Surrogate-model predictions

compound, symmetry, system, functional, result
θ-Al2O3, C2/m, As on Al's site next to Sb on Al's site, ML-hybrid DFT (HSE06), "binding energy of the complex (EF at the VBM, positive means attraction) -1.93 eV"
4H-SiC, -, complex of a substitutional Al impurity at the C site and an interstitial N atom (Al_C–N_i), ML-hybrid DFT (HSE06), "binding energy of the complex ((Al_C–N_i)⁺³ formed from Al_C⁺² + N_i⁺¹, positive means attraction) 1.61 eV"
wurtzite GaN, -, complex of a substitutional Mn impurity at the Ga site and a substitutional Ti impurity at the Ga site (MnGa–TiGa), ML-hybrid DFT (HSE06), "binding energy of the complex (EF at the CBM, positive means attraction) 0.32 eV"
α-Ge, -, complex of a substitutional Zr dopant and an interstitial Mn atom (Zr_Ge–Mn_i), surrogate hybrid DFT (HSE06), "binding energy of the complex ((Zr_Ge–Mn_i)⁺¹ formed from Zr_Ge⁰ + Mn_i⁺¹, positive means attraction) 0.46 eV"
alpha-SnO, P4/nmm, B on Sn's site next to interstitial H, estimated hybrid DFT (HSE06), "binding energy of the complex ((B_Sn–H_i)⁰ formed from B_Sn⁻¹ + H_i⁺¹, positive means attraction) 1.18 eV"
bixbyite In2O3, Ia-3, Mg on In's site next to interstitial Ni, estimated hybrid DFT (HSE06), "binding energy of the complex ((Mg_In–Ni_i)⁺¹ formed from Mg_In⁻¹ + Ni_i⁺², positive means attraction) 1.41 eV"
monoclinic HfO2, P21/c, C on Hf's site next to Se on O's site, ML-predicted hybrid DFT (HSE06), "binding energy of the complex (EF at midgap, positive means attraction) 2.5 eV"
β-Si3N4, P63/m, Li on Si's site next to S on N's site, ML-estimated hybrid DFT (HSE06), "binding energy of the complex (EF at the CBM, positive means attraction) 0.16 eV"
zincblende GaP, -, complex of a substitutional C impurity at the P site and an interstitial Mn atom (C_P–Mn_i), ML-estimated hybrid DFT (HSE06), "binding energy of the complex (EF at the CBM, positive means attraction) 0.27 eV"
InGaZnO4, P2/m, "complex of a substitutional Ag impurity at the Ga site and a substitutional Br impurity at the O site (AgGa–BrO), alloy in an ordered configuration", ML-predicted hybrid DFT (HSE06), "binding energy of the complex (neutral defects, positive means attraction) 3.26 eV"
h-BN, -, complex of a substitutional Nb impurity at the B site and the B vacancy (NbB–VB), ML-estimated hybrid DFT (HSE06), "binding energy of the complex (neutral defects, positive means attraction) 5.17 eV"
rhombohedral LaAlO3, R-3c, Lu on Al's site next to interstitial Mn, ML-estimated hybrid DFT (HSE06), "binding energy of the complex ((Lu_Al–Mn_i)⁺² formed from Lu_Al⁰ + Mn_i⁺², positive means attraction) 0.21 eV"
ordered Hf0.5Zr0.5O2, Pc, "complex of a substitutional Ga impurity at the O site and an interstitial Fe atom (Ga_O–Fe_i), alloy in an ordered configuration", ML-hybrid DFT (HSE06), "binding energy of the complex (neutral defects, positive means attraction) 1.64 eV"
Cu2O, Pn-3m, complex of the O vacancy and an interstitial Be atom (V_O–Be_i), surrogate hybrid DFT (HSE06), "binding energy of the complex ((V_O–Be_i)⁰ formed from V_O⁰ + Be_i⁰, positive means attraction) 0.48 eV"
C, Fd-3m, interstitial C next to interstitial Cu, estimated hybrid DFT (HSE06), "binding energy of the complex (EF at the CBM, positive means attraction) 3.77 eV"
diamond cubic Si, -, complex of a substitutional Pd dopant and an interstitial N atom (Pd_Si–N_i), ML-hybrid DFT (HSE06), "binding energy of the complex ((Pd_Si–N_i)⁻¹ formed from Pd_Si⁻¹ + N_i⁰, positive means attraction) 1.5 eV"
alpha-quartz SiO2, -, complex of a substitutional C impurity at the O site and a substitutional Ca impurity at the Si site (CO–CaSi), surrogate hybrid DFT (HSE06), "binding energy of the complex ((C_O–Ca_Si)⁺² formed from C_O⁺² + Ca_Si⁰, positive means attraction) 7.65 eV"
zinc-blende GaAs, F-43m, Al on Ga's site next to Mg on Ga's site, ML-hybrid DFT (HSE06), "binding energy of the complex ((Al_Ga–Mg_Ga)⁻¹ formed from Al_Ga⁰ + Mg_Ga⁻¹, positive means attraction) -0.01 eV"
cubic Y2O3, Ia-3, complex of a substitutional Ge impurity at the Y site and a substitutional Sc impurity at the Y site (GeY–ScY), estimated hybrid DFT (HSE06), "binding energy of the complex ((Ge_Y–Sc_Y)⁺² formed from Ge_Y⁺¹ + Sc_Y⁺¹, positive means attraction) 0.31 eV"
wurtzite ZnO, -, complex of an interstitial F atom and an interstitial Li atom (F_i–Li_i), ML-estimated hybrid DFT (HSE06), "binding energy of the complex ((F_i–Li_i)⁰ formed from F_i⁻¹ + Li_i⁺¹, positive means attraction) 0.84 eV"
monoclinic Ga2O3, -, complex of a substitutional Ti impurity at the Ga site and an interstitial H atom (Ti_Ga–H_i), ML-hybrid DFT (HSE06), "binding energy of the complex ((Ti_Ga–H_i)⁺¹ formed from Ti_Ga⁰ + H_i⁺¹, positive means attraction) 0.02 eV"
rutile GeO2, P4_2/mnm, complex of a substitutional W impurity at the Ge site and an interstitial H atom (W_Ge–H_i), ML-estimated hybrid DFT (HSE06), "binding energy of the complex (EF at midgap, positive means attraction) -0.6 eV"
sinoite (Si2N2O), -, complex of a substitutional Ni impurity at the Si site and a substitutional Te impurity at the N site (NiSi–TeN), ML-hybrid DFT (HSE06), "binding energy of the complex ((Ni_Si–Te_N)⁻¹ formed from Ni_Si⁻² + Te_N⁺¹, positive means attraction) 2.75 eV"
cubic BAs, F-43m, Nb on B's site next to Si on B's site, estimated hybrid DFT (HSE06), "binding energy of the complex ((Nb_B–Si_B)⁺³ formed from Nb_B⁺² + Si_B⁺¹, positive means attraction) -0.77 eV"
zincblende CdTe, -, complex of a substitutional Cl impurity at the Te site and a substitutional Zn impurity at the Cd site (ClTe–ZnCd), ML-predicted hybrid DFT (HSE06), "binding energy of the complex ((Cl_Te–Zn_Cd)⁺¹ formed from Cl_Te⁺¹ + Zn_Cd⁰, positive means attraction) 0.06 eV"
hexagonal La2O3, P-3m1, complex of a substitutional In impurity at the La site and the La vacancy (InLa–VLa), surrogate hybrid DFT (HSE06), "binding energy of the complex ((In_La–V_La)⁰ formed from In_La⁰ + V_La⁰, positive means attraction) 0.44 eV"
zinc-blende ZnS, F-43m, Lu on Zn's site next to Sn on Zn's site, surrogate hybrid DFT (HSE06), "binding energy of the complex ((Lu_Zn–Sn_Zn)⁺³ formed from Lu_Zn⁺¹ + Sn_Zn⁺², positive means attraction) -0.67 eV"
zinc-blende SiGe, F-43m, "P on Ge's site next to interstitial N, an ordered alloy", ML-estimated hybrid DFT (HSE06), "binding energy of the complex (neutral defects, positive means attraction) 1.45 eV"
ZB InP, -, complex of a substitutional Ga impurity at the P site and an interstitial Na atom (Ga_P–Na_i), estimated hybrid DFT (HSE06), "binding energy of the complex (neutral defects, positive means attraction) 1.08 eV"
2H-AlN, -, complex of a substitutional Fe impurity at the Al site and a N antisite on the Al site (FeAl–NAl), ML-predicted hybrid DFT (HSE06), "binding energy of the complex ((Fe_Al–N_Al)⁻³ formed from Fe_Al⁻¹ + N_Al⁻², positive means attraction) 0.18 eV"